Neural-network predictions for real and hypothetical materials:

| formula | theory | remark | result |
|---|---|---|---|
| In0.1875Al0.8125As/Al0.125Ga0.875As on GaAs(001) | ML-HSE06 + SOC | this method failed a lab check | band offset VBM(In₀.₁₈₇₅Al₀.₈₁₂₅As) − VBM(Al₀.₁₂₅Ga₀.₈₇₅As) -0.32 eV |
| Al0.625Ga0.375As0.8125P0.1875/In0.3125Ga0.6875As on InP(001) | ML-HSE06 + SOC | this method failed a lab check | band offset VBM(Al₀.₆₂₅Ga₀.₃₇₅As₀.₈₁₂₅P₀.₁₈₇₅) − VBM(In₀.₃₁₂₅Ga₀.₆₈₇₅As) -0.27 eV |
| Si0.5625Ge0.3125Sn0.125/Si0.25Ge0.75 on Si(001) | ML-HSE06 + SOC | this method failed a lab check | band offset VBM(Si₀.₅₆₂₅Ge₀.₃₁₂₅Sn₀.₁₂₅) − VBM(Si₀.₂₅Ge₀.₇₅) -0.03 eV |
| HgₓCd₁₋ₓSe (x = 0.4375)/InₓGa₁₋ₓAs (x = 0.9375) on a (001) CdSe substrate | ML-HSE06 + SOC | this method failed a lab check | band offset VBM(Hg₀.₄₃₇₅Cd₀.₅₆₂₅Se) − VBM(In₀.₉₃₇₅Ga₀.₀₆₂₅As) -0.42 eV |
| Al0.8125Ga0.1875As/Al0.1875Ga0.8125As0.625P0.375 on GaAs(001) | ML-HSE06 + SOC | this method failed a lab check | band offset VBM(Al₀.₈₁₂₅Ga₀.₁₈₇₅As) − VBM(Al₀.₁₈₇₅Ga₀.₈₁₂₅As₀.₆₂₅P₀.₃₇₅) -0.25 eV |
| Hg0.1875Cd0.8125Te/Cd0.25Mg0.75Se0.25Te0.75 on ZnTe(001) | ML-HSE06 + SOC | this method failed a lab check | band offset VBM(Hg₀.₁₈₇₅Cd₀.₈₁₂₅Te) − VBM(Cd₀.₂₅Mg₀.₇₅Se₀.₂₅Te₀.₇₅) 0.80 eV |
| AlₓGa₁₋ₓAs (x = 0.625)/GaAs₁₋ₓSbₓ (x = 0.5625) on a (110) AlAs₀.₅Sb₀.₅ substrate | ML-HSE06 + SOC | this method failed a lab check | band offset VBM(Al₀.₆₂₅Ga₀.₃₇₅As) − VBM(GaAs₀.₄₃₇₅Sb₀.₅₆₂₅) -0.64 eV |
| InP/In₀.₃₁₂₅Al₀.₆₈₇₅As₀.₅₆₂₅Sb₀.₄₃₇₅ on a (001) InP substrate | ML-HSE06 + SOC | this method failed a lab check | band offset VBM(InP) − VBM(In₀.₃₁₂₅Al₀.₆₈₇₅As₀.₅₆₂₅Sb₀.₄₃₇₅) -0.64 eV |